ML estimates for real and hypothetical materials (not first-principles results).

Formula	Symmetry	Functional	Remark	Result
Sb3AsS6	Pmc2_1	ML-r2SCAN meta-GGA	-	average electron effective mass 0.39 m_0
SnO2(100)/SrY2O4(001) interface	-	ML-r2SCAN+rVV10 with HSE06 band edges	-	Ev(SnO2) - Ev(SrY2O4) -1.12 eV
β-Al1.5In0.5O3/β-Al0.5Ga1.5O3, (001) orientation, at the in-plane lattice constant of β-AlIn0.25Ga0.75O3	-	an ML model of a dielectric-dependent hybrid + SOC	this method failed a lab check	Ec(β-Al0.5Ga1.5O3) - Ec(β-Al1.5In0.5O3) -0.39 eV
Ta(110)/cubic ZnS(100) interface	-	ML-r2SCAN+rVV10 with HSE06 band edges	this method failed a lab check	n-type Schottky barrier height 1.56 eV